KNbO3/BiAl0.5Y0.5O3 heterojunction, (001) orientation, at the in-plane lattice constant of LaInO3 by an ML model of a dielectric-dependent hybrid + SOC (remark: this method failed a lab check) -> CBO (second layer − the first layer) 0.88 eV
AgNbO3/PbTiO3 heterojunction, (001) orientation, at the in-plane lattice constant of PbTiO3 by an ML model of a dielectric-dependent hybrid + SOC (remark: this method failed a lab check) -> CBO (second layer − the first layer) 0.46 eV
PbZr0.75Ti0.25O3/SrZrO3 on Ba0.5Pb0.5TiO3(001) by an ML model of a dielectric-dependent hybrid + SOC (remark: this method failed a lab check) -> CBO (second layer − the first layer) 1.40 eV
CaSnO3/Ba0.5Ca0.5Zr0.25Hf0.75O3 heterojunction, (001) orientation, at the in-plane lattice constant of Ba0.5Sr0.5TiO3 by an ML model of a dielectric-dependent hybrid + SOC (remark: this method failed a lab check) -> CBO (second layer − the first layer) 1.25 eV
CaTiO3/NaSbO3 heterojunction, (001) orientation, at the in-plane lattice constant of NdScO3 by an ML model of a dielectric-dependent hybrid + SOC (remark: this method failed a lab check) -> CBO (second layer − the first layer) -1.55 eV
β-Al1.25In0.25Ga0.5O3/β-AlIn0.25Ga0.75O3 on β-Al0.75In0.5Ga0.75O3(−201) by an ML model of a dielectric-dependent hybrid + SOC (remark: this method failed a lab check) -> CBO (second layer − the first layer) -0.14 eV
β-Al0.5In0.5GaO3/β-Ga2O3 heterojunction, (−201) orientation, at the in-plane lattice constant of β-Al1.25Ga0.75O3 by an ML model of a dielectric-dependent hybrid + SOC (remark: this method failed a lab check) -> CBO (second layer − the first layer) 0.04 eV
LaAl0.5Ga0.5O3/PbZrO3 heterojunction, (001) orientation, at the in-plane lattice constant of SrTiO3 by an ML model of a dielectric-dependent hybrid + SOC (remark: this method failed a lab check) -> CBO (second layer − the first layer) -1.54 eV
β-Al1.25In0.25Ga0.5O3/β-Al0.25Ga1.75O3 heterojunction, (001) orientation, at the in-plane lattice constant of β-Ga2O3 by an ML model of a dielectric-dependent hybrid + SOC (remark: this method failed a lab check) -> CBO (second layer − the first layer) -0.46 eV
Ba0.5Pb0.5TiO3/KNbO3 on K0.5Ag0.5Ta0.25Nb0.75O3(001) by an ML model of a dielectric-dependent hybrid + SOC (remark: this method failed a lab check) -> CBO (second layer − the first layer) -0.42 eV
YScO3/LaGa0.5In0.5O3 heterojunction, (001) orientation, at the in-plane lattice constant of GaAlO3 by an ML model of a dielectric-dependent hybrid + SOC (remark: this method failed a lab check) -> CBO (second layer − the first layer) -1.34 eV
KTaO3/La0.5Y0.5LuO3 on PbZrO3(001) by an ML model of a dielectric-dependent hybrid + SOC (remark: this method failed a lab check) -> CBO (second layer − the first layer) 3.12 eV
Ba0.5Pb0.5Sn0.5Ti0.5O3/LaSc0.25Lu0.75O3 heterojunction, (001) orientation, at the in-plane lattice constant of Ba0.5Ca0.5TiO3 by an ML model of a dielectric-dependent hybrid + SOC (remark: this method failed a lab check) -> CBO (second layer − the first layer) 2.67 eV
KTa0.25Nb0.75O3/PbSnO3 heterojunction, (001) orientation, at the in-plane lattice constant of SrSnO3 by an ML model of a dielectric-dependent hybrid + SOC (remark: this method failed a lab check) -> CBO (second layer − the first layer) 0.54 eV
SrZr0.25Sn0.75O3/SrSnO3 heterojunction, (001) orientation, at the in-plane lattice constant of SrZr0.25Sn0.75O3 by an ML model of a dielectric-dependent hybrid + SOC (remark: this method failed a lab check) -> CBO (second layer − the first layer) -1.19 eV
SrZrO3/KNbO3 heterojunction, (001) orientation, at the in-plane lattice constant of SrSnO3 by an ML model of a dielectric-dependent hybrid + SOC (remark: this method failed a lab check) -> CBO (second layer − the first layer) -2.50 eV